formula  symmetry  system  functional  energy of formation [eV]
Bi3S  P42/nbc, tetragonal  neutral vacancy on the Bi sublattice (V_Bi), Bi-rich regime  ML-r2SCAN  -0.16
Sc5B6  Cmmm, orthorhombic  neutral vacancy on the Sc sublattice (V_Sc), Sc-rich regime  ML-r2SCAN  3.42
Sn2ZnSrO6  Pmn21, orthorhombic  neutral vacancy on the Sr sublattice (V_Sr), Sr-rich regime  ML-r2SCAN  10.09
Co3Rh  P4/mmm, tetragonal  neutral vacancy on the Rh sublattice (V_Rh), Rh-rich regime  ML-r2SCAN  1.71
TiSe2  R-3m  neutral Se vacancy, Se-rich  ML-r²SCAN+rVV10  1.99
Sr4ON2  Cmc21, orthorhombic  neutral vacancy on the Sr sublattice (V_Sr), Sr-rich regime  ML-r2SCAN  3.27
Pt3As4IrSe4  P1, triclinic  neutral vacancy on the Se sublattice (V_Se), Se-rich regime  ML-r²SCAN+rVV10  2.30
Ga3Y5  P63/mcm, hexagonal  neutral vacancy on the Y sublattice (V_Y), Y-rich regime  ML-r2SCAN  2.29
AlGa2Si3Au3O15  P-1  neutral O vacancy, O-rich  ML-HSE06  2.58
Fe2SiS4  Pnma, orthorhombic  neutral vacancy on the S sublattice (V_S), S-rich regime  ML-r²SCAN+rVV10  2.86
ZnHg4Te5  I-4m2  neutral Te vacancy, Te-rich  ML-r²SCAN+rVV10  1.46
Ga2PtCa  Cmcm, orthorhombic  neutral vacancy on the Pt sublattice (V_Pt), Pt-rich regime  ML-r2SCAN  2.70
BaSi12H12  P31c  neutral H vacancy, H-rich  ML-r2SCAN  1.10
SnBaRb2Te4  I-42m, tetragonal  neutral vacancy on the Te sublattice (V_Te), Te-rich regime  ML-r²SCAN+rVV10  1.52
Sn2TaO6  P2/c  neutral O vacancy, O-rich  ML-r²SCAN+rVV10  3.76
Fe2MgB4  Immm, orthorhombic  neutral vacancy on the B sublattice (V_B), B-rich regime  ML-r2SCAN  1.33
K2Ca2USe6  C2/m  neutral U vacancy, U-rich  ML-r²SCAN+rVV10  8.79
PdSb2O6  Pmna, orthorhombic  neutral vacancy on the Sb sublattice (V_Sb), Sb-rich regime  ML-r2SCAN  7.29
Zr7GaN8  Fm-3m, cubic  neutral vacancy on the N sublattice (V_N), N-rich regime  ML-r2SCAN  2.55
ScFeSr3O6  R-3c, rhombohedral  neutral vacancy on the O sublattice (V_O), O-rich regime  ML-r²SCAN+U  5.31
HfSiN2  I41/amd, tetragonal  neutral vacancy on the N sublattice (V_N), N-rich regime  ML-r2SCAN  2.42
PtTi2LuN  I4/mcm, tetragonal  neutral vacancy on the N sublattice (V_N), N-rich regime  ML-r2SCAN  4.75
Al16Nb3Sb19  R-3  neutral Sb vacancy, Sb-rich  ML-r2SCAN  2.49
InScAc6O12  P6322, hexagonal  neutral vacancy on the O sublattice (V_O), O-rich regime  ML-r2SCAN  4.91
Ra3CeSe7  Pm  neutral Se vacancy, Se-rich  ML-r²SCAN+rVV10  0.61
Sr2Ba2NaSiTe4  P-42m, tetragonal  neutral vacancy on the Te sublattice (V_Te), Te-rich regime  ML-r2SCAN  4.04
MnTh3H5  P-62m, hexagonal  neutral vacancy on the Mn sublattice (V_Mn), Mn-rich regime  ML-r2SCAN  0.99
CuSrTeF  P4/nmm, tetragonal  neutral vacancy on the Cu sublattice (V_Cu), Cu-rich regime  ML-r2SCAN  -0.16
MgOGe  P-62m, hexagonal  neutral vacancy on the Mg sublattice (V_Mg), Mg-rich regime  ML-r2SCAN  2.93
Te2S  Pbcm  neutral Te vacancy, Te-rich  ML-r2SCAN  0.61
VLiN2  Pbca, orthorhombic  neutral vacancy on the N sublattice (v_N), N-rich regime  ML-r2SCAN  2.42
AlAgSi2As4  I-4, tetragonal  neutral vacancy on the Ag sublattice (V_Ag), Ag-rich regime  ML-r2SCAN  0.63